Pb8Rh4IrGa5 (space group No. 112) was studied in ML-r2SCAN, where its absorption of a small sphere in water (700 to 1350 nm) equals 4.6 μm²/μm³.
LaAlTeO6 (space group P-31c) was studied in ML-r2SCAN, where its hole mass (along c) equals 3 m_e.
V2IrO6 (space group No. 12) was studied in ML-r2SCAN, where its highest plasma frequency equals 2.4 eV.
AlYSe3 (space group No. 40) was studied in ML-r2SCAN+SOC, where its valence spin splitting equals 0.1 meV.
Within ML-r2SCAN, Ga8Sr2Ba (space group No. 71) is found to have a states at Fermi level of 0.34 per eV per atom.
Within ML-r2SCAN+rVV10 and r2SCAN, ZnBi4S7 (space group No. 164) is found to have an electron Frohlich coupling of 1.0.
Sr7Sb3C2 (space group No. 139) was studied in ML-r2SCAN+rVV10, where its daylight through a 10 nm film equals 68 %.
Within ML-r2SCAN, TiK2O3 (space group No. 14) is found to have a mean longitudinal polar phonon of 47 meV.
Within ML-r2SCAN+rVV10, Ni2Si(001)/MgS(100) is found to have a shortest distance across of 2.3 Å.
Cu3AcPb2Sr2O8 (space group No. 123) was studied in ML-r2SCAN, where its formation energy with spin-orbit coupling equals -1.9 eV/atom.
Within ML-r2SCAN, Au5MoGa2 (space group R3) is found to have a log moment slope with log volume of 2.0.
RaAgAuGeS4 (space group P21) was studied in ML-r2SCAN+rVV10 and r2SCAN, where its largest clamped film e31f equals 0.24 C/m².
Zn3Tb5C (space group No. 193) was studied in ML-r2SCAN, where its rms Fermi velocity equals 2.1 ×10⁵ m/s.
ZrTe2(0001)/Nb(111) was studied in ML-r2SCAN+rVV10, where its contact potential equals 1.3 eV.
Ni2Au8Zn (space group C2/m) was studied in ML-r2SCAN, where its permittivity at 633 nm (ε2) equals 16.
Within ML-r2SCAN+rVV10, N22H30MgO10 (space group No. 2) is found to have a predicted least direct gap of 3.1 eV.
a-Ta0.48Si0.4Zr0.12O2.24 was studied in ML-r2SCAN+rVV10 (remark: a learned potential made the glass), where its mean bond length equals 1.86 Å.
Y3V2Cu3Sb4Rh3 (space group Cm) was studied in ML-r2SCAN, where its interband ε2 (0.5 eV) equals 28.
Nd5Mn19B6 (space group P6/mmm) was studied in ML-r2SCAN, where its colour CIELAB (L*) equals 77.
PdZn2Sc6Zr6 (space group No. 115) was studied in ML-r2SCAN, where its daylight through a 10 nm film equals 26 %.
a-Cr0.83B0.11H0.06 (ρ = 2.071 g/cm³) was studied in ML-r2SCAN+rVV10 (remark: a learned potential made the glass; the potential biases the coordination), where its mean coordination equals 8.
PtSrGe2 (space group No. 166) was studied in ML-r2SCAN, where its reflectance (633 nm) equals 47 %.
BiNa5O5 (space group No. 29) was studied in ML-r2SCAN, where its density equals 4.3 g/cm³.
Within ML-r2SCAN, a neutral vacant Te site in PtTe2 (space group No. 205) (Te-rich conditions) is found to have a unrelaxed formation energy of 2.2 eV.
Within ML-r2SCAN, Sn2Ta2Zr (space group No. 63) is found to have a resistivity times mean free path of 23 ×10⁻¹⁶ Ω m².
Within ML-r2SCAN+rVV10, CuAsN4 (space group No. 12) is found to have a formation energy with spin-orbit coupling of 0.2 eV/atom.
Within ML-r2SCAN+rVV10, Hg4Te3Se (space group No. 160) is found to have an elastic constant (C13) of 31 GPa.
CoMnMg6O8 (space group No. 123) was studied in ML-r2SCAN+U, where its log moment slope with log volume equals 0.1.
Zn2HgMg2S5 (space group No. 5) was studied in ML-r2SCAN and r2SCAN+rVV10, where its birefringence equals 0.05.
Within ML-HSE06, RhInSr3O6 (space group No. 167) is found to have a predicted least direct gap of 3.5 eV.
SnMnLi2Te2S2 (space group No. 5) was studied in ML-r2SCAN shifted to the HSE06 gap, where its refractive index at 589 nm equals 2.7.
Within ML-r2SCAN, Pd9Ni27Ti8Zr4 (space group No. 166) is found to have a universal anisotropy index of 0.13.